trigonal TaV₂Ge₂C₂ (P3̄m1, #164) by ML-DFT-r2SCAN => ωp 4.3 eV
rhombohedral HfTiNb₂Zn₂CoRh (R3̄m, #166) by ML-DFT-r2SCAN => ωp 2.2 eV